Surrogate-model predictions

formula, method, remark, result
orthorhombic trinickel boride (001) with a D0a TaNi3(100) overlayer, estimated r²SCAN+rVV10, -, work of separation per unit area 5.17 J/m²
α-Pt2Si(112) with a trigonal hafnium ditelluride (0001) overlayer, estimated r²SCAN+rVV10, -, work of separation per unit area 0.74 J/m²
hexagonal Nb2AlC(0001) with an α-Ti3SiC2(0001) overlayer, estimated r²SCAN+rVV10, -, work of separation per unit area 5.87 J/m²
rhombohedral gallium fluoride (11-20) with a tetragonal zirconia(100) overlayer, estimated r²SCAN+rVV10, -, work of separation per unit area 0.85 J/m²
fcc thorium(100) with a β-W(100) overlayer, estimated r²SCAN+rVV10, -, work of separation per unit area 4.29 J/m²
monoclinic niobium ditelluride (20-1) with an orthorhombic copper germanium telluride (101) overlayer, estimated r²SCAN+rVV10, -, work of separation per unit area 0.46 J/m²
lithium metasilicate (100)/silver(111) interface, estimated r²SCAN+rVV10, this method failed a lab check: a work of adhesion's change between two substrates, interface separation energy 0.41 J/m²
fcc platinum(110) with a tetragonal titanium trialuminide (112) overlayer, estimated r²SCAN+rVV10, -, work of separation per unit area 5.04 J/m²